Output of a DFT surrogate for materials that may not exist (not simulated directly)

With ML-DFT-r2SCAN, we obtain for the (01-12) rhombohedral Nb<sub>2</sub>Zn<sub>3</sub>In surface (space group R-3m) an E<sub>vac</sub> − E<sub>F</sub> of 4.24 eV.

Calculations on Ba4Zn8NiAg (space group Pmmn) with ML-DFT-r2SCAN yield a formation energy per atom of -0.20 eV per atom.